Surrogate-model predictions for real and hypothetical materials.

ML-r²SCAN+U predicts that Ga$_3$O$_6$V (F222) has a shear modulus of 83 GPa.